Calculated results with some random noise added

According to approximate HSE06, diffusing Ta interstitials in the +2 charge state in bixbyite Sc2O3 (unpaired electrons: 3) (remark: If the spin changes on the way, to 1 unpaired electrons, the barrier in r2SCAN could be as low as 2.02 eV; If the spin changes on the way, to 1 unpaired electrons, the barrier in HSE06 could be as low as 2.12 eV) has a migration barrier (in all three dimensions) of 2.64 eV.

At the approximate r2SCAN level, mobile interstitial As [+3] in monoclinic HfO2 shows a long-range migration barrier (along [1 0 1]) of 3.16 eV.

At the approximate r2SCAN level, Se_Si bound to a nearest-neighbour Si vacancy with charge +1 in 3C-SiC (unpaired electrons: 1) shows a migration barrier (in all three dimensions) of 5.85 eV.

According to approximate r2SCAN, interstitial Sn [0] in GaP in F-43m (zinc-blende) has a long-range migration barrier (in all three dimensions) of 0.14 eV.

At the approximate r2SCAN level, Fe(i) with charge +3 in wurtzite ZnO (unpaired electrons: 5) (remark: In r2SCAN a form with the displaced host atom further from the guest, or the host further rearranged, lies up to 0.3 eV below the lowest compact form) shows an activation energy for migration (within the (0 0 1) plane) of 1.31 eV.

According to approximate r2SCAN, interstitial Mn carrying total charge 0 in θ-Al2O3 (unpaired electrons: 3) has an energy barrier for diffusion (excluding formation) (along [0 1 0]) of 0.16 eV.

According to approximate r2SCAN, Mg_Y–V_Y pair in the -4 charge state in bixbyite Y2O3 (remark: The guest and the vacancy have formal charges of one sign, so they may repel, and be kept together only by the definition) has a long-range migration barrier (in all three dimensions) of 1.46 eV.